Machine-learning estimates, not calculations

Compound; Case; Theory; Migration barrier [eV]
α-quartz germanium(IV) oxide; I_i diffusion, q=+1; ML-r²SCAN; 0.73